Values estimated by a neural network for possibly hypothetical materials (not calculations)

We ran ML-r²SCAN on HfW₂AlC₂ (space group P6₃/mmc) and found that its interband imaginary permittivity ε″ at 2 eV is 17.3.
When Ni₃FeTiO₇ (space group I4mm) is calculated with ML-r2SCAN+U, the interband imaginary permittivity ε″ at 2 eV is 2.47.
When Ag₄Zn₄In (space group I4/mmm) is calculated with ML-r²SCAN, the interband imaginary permittivity ε″ at 2 eV is 16.0.
We ran ML-r²SCAN on HfTi2Ba2 (space group P4/mbm) and found that its interband imaginary permittivity ε″ at 2 eV is 16.9.
When Sc₃Zn₆Ni₃Ge₄Pt₁₃ (space group Imm2) is calculated with ML-r²SCAN, the interband imaginary permittivity ε″ at 2 eV is 20.7.
We ran ML-r²SCAN on anti-ThCr2Si2-type Gd₂BiO₂ and found that its interband imaginary permittivity ε″ at 2 eV is 0.424.
We ran ML-r²SCAN on LaZnSn₄ (space group Cmcm) and found that its interband imaginary permittivity ε″ at 2 eV is 25.2.
When TaNb₆Mo (space group Cmmm) is calculated with ML-r²SCAN, the interband imaginary permittivity ε″ at 2 eV is 20.2.
We ran ML-r²SCAN on Pd₃CuZn₅ (space group C2/m) and found that its interband imaginary permittivity ε″ at 2 eV is 7.6.
We ran ML-r²SCAN on TaNb₁₄Ga (space group P4/mmm) and found that its interband imaginary permittivity ε″ at 2 eV is 19.8.
When Ba8CaScAs6 (space group P4/mmm) is calculated with ML-r²SCAN, the interband imaginary permittivity ε″ at 2 eV is 4.28.
When Mg₂IrIn (space group P4/mmm) is calculated with ML-r²SCAN, the interband imaginary permittivity ε″ at 2 eV is 15.9.
We ran ML-r²SCAN on Nd6Fe4Co3Ge5 (space group I-4m2) and found that its interband imaginary permittivity ε″ at 2 eV is 18.7.
We ran ML-r²SCAN on Y6PTe3S2 (space group C2/m) and found that its interband imaginary permittivity ε″ at 2 eV is 7.4.
We ran ML-r²SCAN on ordered Ti₀.₅Zr₁.₅CGa (space group Fmmm) and found that its interband imaginary permittivity ε″ at 2 eV is 17.8.
When Zr₂Ni₂Zn₃ (space group C2/m) is calculated with ML-r²SCAN, the interband imaginary permittivity ε″ at 2 eV is 18.5.
When Cr7N (space group P4/nmm) is calculated with ML-r²SCAN, the interband imaginary permittivity ε″ at 2 eV is 20.3.
We ran ML-r2SCAN+rVV10 on BSb₄Te₇ (space group P3̄m1) and found that its interband imaginary permittivity ε″ at 2 eV is 45.8.
We ran ML-r²SCAN on Y3Mg3Al2Zn3Co (space group Pmmm) and found that its interband imaginary permittivity ε″ at 2 eV is 19.5.
We ran ML-r²SCAN on Mg₄Au₃Bi (space group R3̄m) and found that its interband imaginary permittivity ε″ at 2 eV is 17.4.
We ran ML-r²SCAN on LaTaIr₂ (space group P4/mmm) and found that its interband imaginary permittivity ε″ at 2 eV is 22.5.
When Ag₃Ni₂In₂ (space group C2/m) is calculated with ML-r²SCAN, the interband imaginary permittivity ε″ at 2 eV is 14.8.
We ran ML-r²SCAN on La₂PdIn₃ (space group P6₃/mmc) and found that its interband imaginary permittivity ε″ at 2 eV is 22.8.
When HfFeAu2 (space group Pmmn) is calculated with ML-r²SCAN, the interband imaginary permittivity ε″ at 2 eV is 19.3.